Rough figures, taken from calculations and perturbed at random

According to approximate HSE06, an oxygen–aluminum divacancy in α-Al2O3 in R-3c, No. 167 (remark: the host may rearrange around v_Al–v_O(-3); v_Al can rearrange into a lower defect) has a binding energy (positive if they attract) (v_Al(-3) + v_O(0) → v_Al–v_O(-3)) of 0.14 eV.